Estimates, from a fitted model

Each compound, then its ML-estimated volume per atom [Å³]
SnS3F22, 13.91
Mo4.16Re0.84Si3, 14.08
LiSmGe, 21.2
BaNb2Co4Cl6O9, 17.64
CuB2F8, 12.13
RbCuHfSi3, 20.5
C2/m BaPt0.5Sn0.5V2O8, 15.13
PtS5, 22.4
P2_1/c Cu0.8K1.2MnPO3F4, 13.30
Ag2ZnO2, 13.83
Li3Ga5O9, 10.91
P-1 Na7Si4AlH2O12F4, 12.09
Ba8Ho4Cu9Br6O20, 17.14
YbTi3As3H8O13, 11.36
I-4 CuSr(SCN)4, 19.19
Pr3Ge2S8Br, 23.8
FeCoBr2Cl3, 25.5
Pnma Ca2HoIN2, 20.5
Mg2Ce9AlRh3, 27.6
Ce21Mn8Ge7C12, 20.5
C9H4N2OTe, 12.33
P4/mbm Eu2BiSi2, 26.8
K2Na4Pd3As12O24, 16.00
Hf3Sr3MnF20, 14.37
BaMnCuTe3, 29.1
YZnH4O2F5, 9.99
Al0.05Ga0.95, 18.95
HgSnN2, 15.20
KDyH2CN2O7, 12.40
K2Cr2Mo2O17, 15.93
ScP2H6NO6, 10.42
TiPb2Se2IO7F, 16.81